Estimates from a network trained on simulations for known or invented materials (not first-principles results):

When the intermetallic VAuGa2 (111) surface (P4/mmm, tetragonal) is calculated with ML-r2SCAN, the E_vac − EF is 4.58 eV.
We ran ML-r2SCAN with HSE06 band edges on 3C-SiC (110) contacted by Hf5Si3 (remark: this method failed a lab check) and found that its barrier height ΦBn is 0.46 eV.
We ran ML-r2SCAN with HSE06 band edges on Ge (110) contacted by HfSn (remark: this method failed a lab check) and found that its barrier height ΦBn is 0.49 eV.
When Rb4Pr2O (rubidium praseodymium oxide) (P4/nmm, tetragonal) is calculated with ML-PBEsol, the resistivity ρ at 300 K is 25.0 micro-ohm cm.
We ran ML-r2SCAN on a-SiO2/(Ce,Y)Ox/a-HfO2 (Ce:Y = 75:25 in the interlayer) (remark: a learned potential made the glass; this method failed a lab check; the HfO2 is largely crystalline) and found that its threshold voltage shift ΔVth is -0.459 V.
When antimonene monolayer in contact with Au (100) is calculated with ML-r2SCAN+rVV10 with HSE06 band edges (remark: this method failed a lab check), the barrier height ΦBn is 0.79 eV.
When the Bi2TeCl (0001) surface (R-3m, rhombohedral) is calculated with ML-RPBE, the RPBE-calculated hydrogen adsorption energy ΔE_H* is 0.69 eV.
We ran ML-r2SCAN on the (210) facet of BaSiO3 (barium metasilicate) (P4mm, tetragonal) (from the bulk band edges) and found that its VBM depth below vacuum is 4.95 eV.
When amorphous Si0.74Al0.16B0.1O1.034N0.557 is calculated with ML-r2SCAN (remark: a learned potential made the glass), the static relative permittivity is 5.78.
When a missing Sb atom (v_Sb) in NaGeSb (P63mc, hexagonal) is calculated with ML-DD-RSH-CAM (remark: further charges may be stable), the (0/-) CTL above the VBM is 0.07 eV.
We ran ML-r2SCAN with HSE06 band edges on SiGe (110) contacted by ScAl3 (remark: this method failed a lab check) and found that its barrier height ΦBn is 0.56 eV.
We ran ML-r2SCAN on Sm2MgGeO6 (R-3, rhombohedral) and found that its ε_inf is 4.15.
When a Ni3Mo gate on amorphous Al2O3 is calculated with ML-r2SCAN (remark: a learned potential made the glass), the rigid work of separation is 1.52 J/m².
We ran ML-r2SCAN on Ra7Th8HN15 (P-31c, trigonal) and found that its total (electronic + ionic) dielectric constant is 64.6.
We ran ML-r2SCAN with HSE06 band edges on Si (100) contacted by Ru2B3 (remark: this method failed a lab check) and found that its barrier height ΦBn is 0.52 eV.
When Sm2O2Se (01-11) (P-3m1) covered by Te2O5 (001) (P21) is calculated with ML-r2SCAN+rVV10 (remark: this method failed a lab check), the work of separation is 0.82 J/m².